## interface of KNbO3 with PbTiO3, pseudomorphic on KTaO3(001)
an ML model of a dielectric-dependent hybrid + spin-orbit coupling results
remark: this method failed a lab check
hole barrier from the first layer into the second: -0.99 eV